At the ML-TASK level, orthorhombic CaGeS2 (space group #26) shows a predicted E_gap of 1.3 eV.

At the ML-RPBE level, the (20-1) face of monoclinic NaRb2BO3 (space group #5) shows a hydrogen adsorption energy calculated with the RPBE functional of 0.4 eV.

At the ML-DFT (r2SCAN) level, the (310) face of CsCl-type WTa shows an E_vac − E_F of 4.0 eV.

According to ML-hybrid DFT (HSE06), Li on Be's site in BeGeAs2 (space group I-42d) (remark: further charges may be stable) has a (0/1-) acceptor level above the valence band of 0.0 eV.

According to ML-HSE06 with spin–orbit coupling, In0.75Ga0.25As/In0.5Al0.5As0.5625P0.4375 on GaAs(001) (remark: this method failed a lab check) has a valence-band offset (first layer minus the second layer) of 0.6 eV.

At the ML-DFT (r2SCAN) level, the neutral N vacancy (VN) in orthorhombic HfZr3N4 (space group #65) (N-rich) shows a formation energy E_f of 3.4 eV.

According to ML-r²SCAN+rVV10, glassy Ti-Si-Sb-Se (26 at.% Si, 23 at.% Sb and 14 at.% Se, balance Ti) (remark: a learned potential made the glass) has a Young's modulus of 77 GPa.

At the ML-r²SCAN+rVV10 level, bilayer CoNiSe4 (remark: this method failed a lab check) shows a work of adhesion of 0.69 J m⁻².